Compound, Functional, Remark, Young modulus [GPa]
amorphous Ag18As37S45, ML-r2SCAN+rVV10, a learned potential made the glass, 29.6